Approximate values: calculated results with some random noise added.

We report the approximate HSE06 pair binding energy ((Li_Ga–O_N)^+ formed from Li_Ga^0 + O_N^+, positive if bound) for the O–Li complex (O_N–Li_Ga) in gallium nitride as about 0.95 eV.
Question: For the P–As complex (P_C–As_Si) in 4H-silicon carbide (remark: As_Si–P_C(+2) can rearrange into a lower defect), what is the pair binding energy ((As_Si–P_C)^2+ formed from As_Si^+ + P_C^+, positive if bound) in approximate r2SCAN? Answer: about -0.7 eV.
What does approximate HSE06 give for the pair binding energy ((F_O–F_O)^0 formed from F_O^0 + F_O^0, positive if bound) of the F–F complex (F_O–F_O) in baddeleyite (zirconia)? 0.1 eV.
Density functional theory with approximate r2SCAN puts the pair binding energy ((N_O–Zn_Al)^2- formed from N_O^- + Zn_Al^-, positive if bound) for N on O's site next to Zn on Al's site in alpha-Al2O3 (R-3c) at -1.2 eV.
Modelling Ga on In's site next to a vacancy of In in bixbyite In2O3 (Ia-3) (remark: the host may rearrange around Ga_In–v_In(+1); the host may rearrange around v_In(+1)) with approximate PBE0, one finds that the pair binding energy ((Ga_In–Vac_In)^+ formed from Ga_In^0 + Vac_In^+, positive if bound) is about 0.26 eV.
When B on Si's site next to O on N's site in beta-Si3N4 (P63/m) is treated with approximate HSE06, the pair binding energy ((B_Si–O_N)^0 formed from B_Si^- + O_N^+, positive if bound) is 1.7 eV.
Method: approximate HSE06; property: pair binding energy ((C_O–Ti_In)^+ formed from C_O^2+ + Ti_In^+ + 2 e⁻, positive if bound); structure: the Ti–C complex (Ti_In–C_O) in bixbyite indium oxide; value: about 0.6 eV.
The approximate PBE0 result for the pair binding energy ((Vac_O–H_i)^3- formed from Vac_O^2- + H_i^-, positive if bound) of the H–vacancy complex (H_i–Vac_O) in ordered Hf0.5Zr0.5O2 (Pc, chemically ordered alloy) is 0.43 eV.
The value we adopt for the approximate HSE06 pair binding energy (EF = Ev + Eg/2, positive if bound) of the Se–Se complex (Se_P–Se_P) in indium phosphide is -0.02 eV.
According to approximate r2SCAN, the pair binding energy ((La_Hf–N_O)^3+ formed from La_Hf^- + N_O^4+, positive if bound) for the N–La complex (N_O–La_Hf) in hafnium silicate (I41/amd) (remark: the host may rearrange around La_Hf–N_O(+3)) equals about 1.9 eV.
The short answer is that the approximate HSE06 pair binding energy ((Mg_Sc–N_O)^+ formed from Mg_Sc^- + N_O^2+, positive if bound) for Mg on Sc's site next to N on O's site in cubic Sc2O3 (Ia-3) is about 0.7 eV.
In the case of the Mg–Al complex (Mg_In–Al_In) in bixbyite indium oxide, the pair binding energy (n-type limit, EF = Ec, positive if bound) from approximate HSE06 is 0.0 eV.
If approximate r2SCAN is used for the B–Al complex (B_C–Al_Si) in 3C-silicon carbide (F-43m), the resulting pair binding energy ((Al_Si–B_C)^2- formed from Al_Si^- + B_C^-, positive if bound) is -1.0 eV.
Property: pair binding energy (EF = Ev + Eg/2, positive if bound); system: an oxygen–beryllium divacancy (Vac_O–Vac_Be) in bromellite (beryllium oxide); approximate HSE06 value: about 2.18 eV.
The approximate HSE06 number for the pair binding energy ((B_Ga–Vac_N)^+ formed from B_Ga^0 + Vac_N^+, positive if bound) of the vacancy–B complex (Vac_N–B_Ga) in gallium nitride is about 0.92 eV.
